Learned estimates of DFT results for materials that may not exist (not simulated directly):

Task: estimate the ML-DFT-r2SCAN result for LaYO₃ (lanthanum yttrium oxide) in #129.
Answer: lattice contribution to the thermal conductivity at room temperature (directional average, single isotope per element, r2SCAN + BTE) 4 W m⁻¹ K⁻¹

Task: estimate the ML-DFT-r2SCAN result for the Al₂Ti₂C₃O (0001) surface in #164.
Answer: work function Φ 5.2 eV

Task: estimate the ML-r2SCAN+U result for CaMn(LuO3)2 in P42/mbc.
Answer: estimated band gap 2.1 eV

Task: estimate the ML-DFT-r2SCAN result for SrCa3Zn2S8 in Cmmm.
Answer: hole eff. mass 1.0 m0

Task: estimate the ML-DFT-r2SCAN result for the 4H-SiC(000-1)/BeCo interface.
Answer: interfacial energy 1.1 J m-2

Q: What does ML-HSE06 + SOC give for the AlGaN (Al fraction 0.5)/In₀.₀₆₂₅Al₀.₁₈₇₅Ga₀.₇₅N heterojunction on a (10−10) In₀.₃₁₂₅Al₀.₆₈₇₅N substrate (remark: this method failed a lab check)?
A: The CBO (In₀.₀₆₂₅Al₀.₁₈₇₅Ga₀.₇₅N − Al₀.₅Ga₀.₅N) is -0.4 eV.

Q: What does ML-r2SCAN+rVV10 with HSE06 band edges give for H in an interstitial position in ordered Hg₀.₂Zn₀.₈Te₀.₂Se₀.₈ in #44 (under the most favorable growth conditions for the defect) (remark: further charges may be stable)?
A: The defect formation energy E^f for a mid-gap Fermi level is 1.7 eV.

Q: What does ML-DFT-HSE06 give for C incorporated on the N sublattice in luzonite-type In₀.₂₅Ga₀.₇₅N (remark: further charges may be stable)?
A: The transition level ε(0/-) measured from the VBM is 0.9 eV.

Q: What does ML-r2SCAN with hybrid band edges give for the 4H-SiC–a-Y₀.₉Al₀.₁O₁.₀₉N₀.₂₇ interface (remark: a learned potential made the glass; this method failed a lab check)?
A: The electron barrier height is -0.1 eV.

Task: estimate the ML-r2SCAN+rVV10 result for cubic Na₂Se(110) with a cubic Ir(111) overlayer, coincidence cell 3 (remark: this method failed a lab check).
Answer: ideal work of separation 1.2 J m-2

Task: estimate the ML-r2SCAN+rVV10 result for amorphous scandium zirconium oxide (Sc₀.₆₅Zr₀.₃₅O₁.₆₇₅) (remark: a learned potential made the glass).
Answer: formation energy per atom (E_form) -3.7 eV/atom

Task: estimate the ML-r2SCAN+rVV10 result for bilayer CaHI (remark: this method failed a lab check).
Answer: W_sep 0.23 J m-2

Task: estimate the ML-DFT-r2SCAN result for the ZnBa₃₅O₃₆ (001) surface in #1.
Answer: surface energy γ 0.4 J m-2

Q: What does ML-DFT-r2SCAN give for IrNi₆CoMn in #156?
A: The shear modulus is 100 GPa.

Q: What does ML-DFT-r2SCAN give for Zr₃Ba on top of a-SiO₂ (remark: a learned potential made the glass; this method failed a lab check)?
A: The metal gate effective work function is 2.8 eV.

Task: estimate the ML-r2SCAN+U+rVV10 and HSE06 result for PtMn₂O₆ in #12.
Answer: static dielectric constant κ 12

Q: What does ML-DFT-r2SCAN give for amorphous K81Ca19 oxide (remark: a learned potential made the glass)?
A: The static dielectric constant ε0 is 11.

Task: estimate the ML-r2SCAN+rVV10 result for P42/mnm SnO2(100) on P-3m1 Co2AlSi2(0001) (remark: this method failed a lab check).
Answer: ideal work of separation 2.0 J m-2

Task: estimate the ML-DFT-r2SCAN result for Li₂SrSiO₄ (lithium strontium orthosilicate) in #185.
Answer: shear modulus 46 GPa

Q: What does ML-DFT-r2SCAN give for the AgPd₅P (112) surface in #123?
A: The work function Φ is 4.9 eV.

Q: What does ML-r2SCAN+rVV10 give for the Sr₃NaSb₂H (10-10) surface in #190?
A: The ionization energy is 3.3 eV.

Task: estimate the ML-DFT-r2SCAN result for the O-terminated diamond(001)/Nb₃In interface.
Answer: interfacial energy -4.2 J m-2

Task: estimate the ML-DFT-r2SCAN result for Sr9Ta2Co2Po3Au12 in P42/mmc.
Answer: E_f -0.7 eV/atom

Task: estimate the ML-r2SCAN+rVV10 result for amorphous lanthanum zirconium hafnium oxide (La₀.₅₉Zr₀.₂₅Hf₀.₁₆O₁.₇₀₅) (remark: a learned potential made the glass).
Answer: elastic modulus (E) 99 GPa